Surrogate-model predictions

According to surrogate r2SCAN, I migration by the vacancy mechanism in SiC (F-43m) (3C, on Si's site, paired with a vacancy of Si, charge +3) has a migration barrier of 6 eV.
According to ML-predicted r2SCAN, interstitial Mo (Mo_i) diffusion in anatase titanium dioxide (I41/amd) (charge state +2) has a migration barrier of 1.55 eV.
According to estimated HSE06, diffusion of the Fe_Si-Va_Si complex in diamond-cubic silicon (Fd-3m) (charge state 0) has a migration barrier of 1.36 eV.
At the ML-predicted r2SCAN level, diffusion of the P_C-Va_C complex in rock-salt titanium carbide (Fm-3m) shows a migration barrier of 4.28 eV.
According to surrogate r2SCAN, interstitial Hf (Hf_i) diffusion in diamond-cubic germanium (Fd-3m) (charge state +2) has a migration barrier of 1.53 eV.
At the ML-predicted r2SCAN level, interstitial Pt (Pt_i) diffusion in rock-salt magnesium oxide (Fm-3m) (charge state 0) shows a migration barrier of 0.87 eV.
According to ML-predicted r2SCAN, interstitial Cr (Cr_i) diffusion in zinc-blende gallium arsenide (F-43m) (charge state +3) has a migration barrier of 1.31 eV.
According to ML-estimated r2SCAN, interstitial W (W_i) diffusion in bulk 2H-molybdenum disulfide (P63/mmc) (charge state +2) has a migration barrier of 1.47 eV.
At the ML-estimated r2SCAN level, interstitial Al (Al_i) diffusion in zinc-blende ZnS (F-43m) (charge state +3) shows a migration barrier of 1.62 eV.
According to estimated r2SCAN, diffusion of the Se_O-Va_O complex in bixbyite yttrium oxide (Ia-3) (charge state +2) has a migration barrier of 2.13 eV.
At the surrogate r2SCAN level, diffusion of the Hf_Zn-Va_Zn complex in zinc-blende ZnTe (F-43m) (charge state -2) shows a migration barrier of 1.59 eV.
At the ML-HSE06 level, interstitial Pt (Pt_i) diffusion in tetragonal zirconia (P42/nmc) (charge state +2) shows a migration barrier of 2.31 eV.
According to ML-estimated HSE06, interstitial Ge (Ge_i) diffusion in fluorite-type calcium fluoride (Fm-3m) (charge state +4) has a migration barrier of 2.41 eV.
At the ML-predicted r2SCAN level, interstitial In (In_i) diffusion in bulk 2H-tungsten diselenide (P63/mmc) (charge state +1) shows a migration barrier of 1.54 eV.
At the ML-predicted HSE06 level, diffusion of the As_Ga-Va_Ga complex in β-gallium oxide (C2/m) (charge state -1) shows a migration barrier of 3.33 eV.
According to surrogate HSE06, interstitial Ba (Ba_i) diffusion in wurtzite aluminum nitride (P63mc) (charge state +2) has a migration barrier of 1.21 eV.